RhC3NH4Cl2 in P-1 was studied in ML-r2SCAN+rVV10, where its effective mass of holes equals 6.1 mₑ.
SrFe2O4 in P21/m was studied in ML-r2SCAN+U (remark: without LO-TO splitting), where its highest phonon wavenumber at q = 0 (without LO–TO splitting) equals 612 cm^-1.
Within ML-r²SCAN, the (001) surface of Ir5B16 in Pmma is found to have an oxygen adsorption energy calculated with the r²SCAN functional of -0.24 eV.
amorphous Nb80As20 oxynitride with 51% N was studied in ML-r2SCAN with HSE06's shift (remark: a learned potential made the glass; this method failed a lab check), where its predicted Tauc band gap equals 2.87 eV.
a Ni(001)/Ta3N5(110) stack was studied in ML-r2SCAN+rVV10 with HSE06 band edges, where its electron Schottky barrier equals 0.52 eV.
The (112) surface of ZnGe2P in Pmm2 was studied in ML-r²SCAN, where its work function φ equals 4.83 eV.
Within ML-r²SCAN, a pair of Sc_P and P_Sc antisite defects in Sc3Ti9P4N2 in I-43m (charge: 0) is found to have an energy cost of swapping two nearby atoms of 4.05 eV.
Within ML-r²SCAN, O in Ta at 700 K is found to have a ΔG_seg (bulk → GB) of -1.35 eV.
Within ML-r²SCAN, the TiRe/ZnO(0001) interface is found to have an interface energy per unit area of -1.47 J m⁻².
Within ML-r2SCAN+rVV10 with HSE06 band edges, the B6As(10-11)/HoNiSb(100) heterointerface (remark: 4f levels left out) is found to have a hole barrier from B6As into HoNiSb of -1.69 eV.
Ge and Zn on each other's sites in Zr5ZnGe3 in P63/mcm (charge: 0) was studied in ML-r²SCAN, where its energy cost of swapping two nearby atoms equals 0.92 eV.
amorphous Si21.5P7.1Hf3.5O67.8 was studied in ML-r²SCAN (remark: a learned potential made the glass), where its εs equals 4.69.